Estimated by a model fitted to DFT

{"formula": "monoclinic HfO2", "case": "Ni atom at an interstitial site, q = +1", "xc": "ML-predicted HSE06", "kinetic barrier to long-range diffusion [eV]": 2.65}
{"formula": "4H-SiC", "case": "interstitial F atom paired with a single B atom replacing Si at nearest-neighbour distance", "xc": "estimated HSE06", "binding energy in the neutral charge state [eV]": 3.51}